{"compound": "amorphous Fe86Si14 oxide", "method": "ML-r2SCAN+rVV10", "remark": "a learned potential made the glass", "Young's modulus [GPa]": 92}
{"compound": "amorphous Sn83Al10Ga7 oxide", "method": "ML-r2SCAN+rVV10", "remark": "a learned potential made the glass", "Young's modulus [GPa]": 133}
{"compound": "amorphous Al50Si50 oxynitride with 15% N", "method": "ML-r2SCAN+rVV10", "remark": "a learned potential made the glass", "Young's modulus [GPa]": 124}
{"compound": "melt-quenched amorphous As23S77 (at.%)", "method": "ML-r2SCAN+rVV10", "remark": "a learned potential made the glass", "Young's modulus [GPa]": 11}
{"compound": "melt-quenched amorphous SnO2–TiO2–BaO (66 mol% SnO2, 25 mol% TiO2, 9 mol% BaO)", "method": "ML-r2SCAN+rVV10", "remark": "a learned potential made the glass", "Young's modulus [GPa]": 112}
{"compound": "melt-quenched amorphous ZnO–In2O3–HfO2–SiO2 (54.9 mol% ZnO, 14.3 mol% In2O3, 16 mol% HfO2, 14.9 mol% SiO2)", "method": "ML-r2SCAN+rVV10", "remark": "a learned potential made the glass", "Young's modulus [GPa]": 101}
{"compound": "amorphous Co70B18Al12", "method": "ML-r²SCAN", "remark": "a learned potential made the glass; the modulus is about 15% above a fully relaxed glass's", "Young's modulus [GPa]": 173}
{"compound": "melt-quenched amorphous Sn7Ge15Se78 (at.%)", "method": "ML-r2SCAN+rVV10", "remark": "a learned potential made the glass", "Young's modulus [GPa]": 14}
{"compound": "amorphous In58Ga19Zn15Sn8 oxide", "method": "ML-r2SCAN+rVV10", "remark": "a learned potential made the glass", "Young's modulus [GPa]": 110}
{"compound": "amorphous Cu49La41Ta10 oxide", "method": "ML-r2SCAN+rVV10", "remark": "a learned potential made the glass", "Young's modulus [GPa]": 80}
{"compound": "amorphous B66La21Si13 oxynitride with 50% N", "method": "ML-r2SCAN+rVV10", "remark": "a learned potential made the glass", "Young's modulus [GPa]": 83}
{"compound": "melt-quenched amorphous Lu54C29O17 (at.%, density 2.305 g/cm³)", "method": "ML-r2SCAN+rVV10", "remark": "a learned potential made the glass", "Young's modulus [GPa]": 109}
{"compound": "melt-quenched amorphous Zr19Se49S32 (at.%)", "method": "ML-r2SCAN+rVV10", "remark": "a learned potential made the glass", "Young's modulus [GPa]": 23}
{"compound": "melt-quenched amorphous Al0.55Si0.45O0.29N0.96", "method": "ML-r2SCAN+rVV10", "remark": "a learned potential made the glass", "Young's modulus [GPa]": 222}
{"compound": "melt-quenched amorphous Ti0.51Si0.49O1.5N0.33", "method": "ML-r2SCAN+rVV10", "remark": "a learned potential made the glass", "Young's modulus [GPa]": 108}
{"compound": "amorphous Mg73La27 oxide", "method": "ML-r2SCAN+rVV10", "remark": "a learned potential made the glass", "Young's modulus [GPa]": 102}